Estimated by a model fitted to DFT

Ti substituting for Si directly beside Y on the Si sublattice in beta-Si3N4 (space group P63/m) was studied in ML-HSE06, where its binding energy associated with Ti_Si(0) + Y_Si(0) → Ti_Si–Y_Si(0) equals 0.25 eV.